At the ML-hybrid DFT (HSE06) level, NaSiB6 (Cmce) shows an electronic contribution to the dielectric constant of 7.10.
According to ML-DFT (r2SCAN), Ga2NiSr2 (P3m1) has an intraband plasma frequency of 3.66 eV.
According to ML-r2SCAN+rVV10, the (10-1) surface of ZrSn8Si3Se24 (C2) has a VBM depth below vacuum of 5.79 eV.
According to ML-r2SCAN+U, Si2Ni3Sn3O10(100) (C2) has a VBM depth below vacuum of 5.52 eV.
At the ML-r2SCAN+rVV10 level, a-NbSiTeON (16.8 at.% Nb, 15.7 at.% Si, 4.9 at.% Te, 21.9 at.% O and 40.7 at.% N) (remark: a learned potential made the glass) shows a ΔEf of -1.56 eV per atom.
According to ML-r2SCAN and HSE06, Mn2RaOS2 (Pmmn) has an electronic contribution to the dielectric constant of 4.79.
According to ML-DFT (r2SCAN), a dilute La solute in Ba (P63/mmc) has an E_sol relative to the pure solute element of 0.53 eV.
According to ML-r2SCAN with hybrid band edges, amorphous La0.8Nb0.2O1.7 on Ge (remark: a learned potential made the glass; this method failed a lab check) has an Ec(insulator) - Ec(semiconductor) of 2.62 eV.
At the ML-r2SCAN+rVV10, averaged at 300 K level, EuSiN2 (P21/c) shows a mean hole effective mass mh* of 23.5 m0.
At the ML-DFT (r2SCAN) level, GaSc2N3 (Pnma) shows an estimated VBM–CBM gap of 1.15 eV.
At the ML-r2SCAN+rVV10 level, the (001) surface of VSe(PSe4) (P4/n) (from the bulk band edges) shows a VBM depth below vacuum of 5.38 eV.
At the ML-r2SCAN with HSE06 band edges level, the Na_i defect in CrNaAs2O7 (C2) (remark: further charges may be stable) shows a (+1/0) charge transition level above the VBM of 3.63 eV.
According to ML-r2SCAN with HSE06 band edges, the Mg_i defect in MgBa3Si2 (Ibam) (in the growth that favours it most) (remark: further charges may be stable) has a defect formation energy with EF halfway between the VBM and CBM of 0.55 eV.
At the ML-r2SCAN+rVV10 level, cubic Mo3Al2C(110) deposited on cubic Ge(100) (remark: this method failed a lab check) shows a work per unit area to separate the interface into two free surfaces of 2.73 J/m².
At the ML-r2SCAN, from the Fermi surface level, NpH2 (neptunium dihydride) (Fm-3m) shows a mean intraband plasma frequency of 2.59 eV.
According to ML-r2SCAN+rVV10, LaSCl (lanthanum sulfide chloride) (P21/c) (remark: without LO-TO splitting) has a top zone-centre optical mode of 313 cm-1.
At the ML-DFT (r2SCAN) level, YbCdPb (P-62m) shows a modulus of elasticity in shear of 23.5 GPa.
At the ML-DFT (r2SCAN) level, a-HfO2 with a crystalline Mo3Rh metal gate (remark: a learned potential made the glass; this method failed a lab check) shows a gate electrode EWF of 4.11 eV.
At the ML-DFT (r2SCAN) level, Ag3CuMg4 (R3) shows an estimated VBM–CBM gap of 0.00 eV.
According to ML-r2SCAN+rVV10, cubic MgAl2O4(111) deposited on hexagonal MoS2(0001) (remark: this method failed a lab check) has a work per unit area to separate the interface into two free surfaces of 0.80 J/m².
At the ML-DFT (r2SCAN) level, Pd8Mn2Ta(20-1) (C2/m) shows a work function Φ of 4.49 eV.
At the ML-DFT (r2SCAN) level, a-Si-Co (33 at.% Co, balance Si) (remark: a learned potential made the glass) shows a gravimetric density of 5.20 g/cm^3.
At the ML-hybrid DFT (HSE06) level, the V_Cu defect in BiCuCaOSe2 (P21/m) (remark: further charges may be stable) shows a (0/−1) charge transition level above the VBM of 0.00 eV.
According to ML-r2SCAN+rVV10, amorphous zirconium hafnium lanthanum oxide (Hf/(Zr+Hf+La) = 0.34, La/(Zr+Hf+La) = 0.25) (remark: a learned potential made the glass) has a modulus of elasticity of 121 GPa.